compound	symmetry	case	method	remark	result
CoMn2O5	Pm, monoclinic	-	ML-HSE06	-	predicted band gap Eg 1.9 eV
Ca6CrVO8	P4/mmm, tetragonal	-	ML-r²SCAN+U	-	shear modulus μ 87 GPa
TbHg(111) contact on Li3TaO4(001)	-	-	ML-r²SCAN+rVV10 with HSE06 band edges	this method failed a lab check; 4f levels left out	Schottky barrier height for electrons 1.2 eV
amorphous 69GeO2–24SiO2–7MgO (mol%)	-	-	ML-r²SCAN	a learned potential made the glass	static dielectric constant 5.6
CaMn2Al9	P6/mmm	-	ML-r²SCAN	-	shear modulus μ 53 GPa
Ni2Si/O-terminated diamond(001) metal-semiconductor junction	-	-	ML-r²SCAN with HSE06 band edges	this method failed a lab check	Schottky barrier height for electrons 3.2 eV
hexagonal MoTe2(0001) grown on Sr4As2O(001)	-	-	ML-r²SCAN+rVV10 with HSE06 band edges	-	valence band lineup (MoTe2 measured from Sr4As2O) -0.5 eV
double-layer YCrI	-	-	ML-r²SCAN+rVV10	this method failed a lab check	work of separation 0.28 J m-2
rhombohedral GeTe(11-20) grown on K2PtS2(011)	-	-	ML-r²SCAN+rVV10 with HSE06 band edges	-	valence band lineup (GeTe measured from K2PtS2) 0.3 eV
Sc5Si3 on InAlP2(110)	-	-	ML-r²SCAN with HSE06 band edges	this method failed a lab check	Schottky barrier height for electrons 0.9 eV
BaZnOS(010) grown on Cs2PbCl6(111)	-	-	ML-r²SCAN+rVV10 with HSE06 band edges	-	valence band lineup (BaZnOS measured from Cs2PbCl6) 1.7 eV
Y3Ta3Si4Ge4Ir4	R-3m, rhombohedral	neutral Vac_Si center, Si-rich	ML-r²SCAN	-	formation energy 3.0 eV
La2Sc4WN8	C2/m, monoclinic	-	ML-r²SCAN	-	heat of formation -1.6 eV per atom
GaBAs2	I-42d, tetragonal	temperature: 300	ML-r²SCAN	-	Tr(κL)/3 of the isotopically pure material at room temperature (BTE, r2SCAN functional) 52 W/(m·K)
ZrBi/SiGe(110) metal-semiconductor junction	-	-	ML-r²SCAN with HSE06 band edges	this method failed a lab check	Schottky barrier height for electrons 0.5 eV
GaLa/HfSiO4 interface	-	-	ML-r²SCAN	a learned potential made the glass; this method failed a lab check	eWF 3.7 eV
In5Fe2O10	P-1, triclinic	-	ML-r²SCAN+U	-	incompressibility 166 GPa
Sc13Pd4Ga3	P42/nmc	-	ML-r²SCAN, from the Fermi surface	-	average plasma frequency ωp 1.3 eV
InxGa1−xN (x = 0.125)/AlN interface grown on GaN(10−10)	-	-	ML-HSE06 + SOC	this method failed a lab check	valence band lineup (In0.125Ga0.875N measured from AlN) 0.8 eV
amorphous SiO2/HfO2 with a mixed-oxide dipole layer (50% Na, 50% P)	-	-	ML-r²SCAN	a learned potential made the glass; this method failed a lab check; the HfO2 is largely crystalline	threshold voltage shift -1.00 V
Ba2PdF6(100) grown on Ba3P14(010)	-	-	ML-r²SCAN+rVV10 with HSE06 band edges	-	valence band lineup (Ba2PdF6 measured from Ba3P14) -2.2 eV
In0.8125Ga0.1875As0.6875P0.3125/In0.25Al0.625Ga0.125As interface grown on InP(001)	-	-	ML-HSE06 + SOC	this method failed a lab check	valence band lineup (In0.8125Ga0.1875As0.6875P0.3125 measured from In0.25Al0.625Ga0.125As) 0.2 eV
Li7Ag2As3	P63cm, hexagonal	H_i center	an ML model of the study of a defect (r²SCAN+rVV10, against HSE06's band edges)	further charges may be stable	energy of formation of the defect with the Fermi energy at the gap centre, in the growth limit that favours it 1.2 eV
(010) ZnCd2Se2S surface	Cmc21, orthorhombic	-	ML-r²SCAN+rVV10	-	γ_surf 0.5 J m-2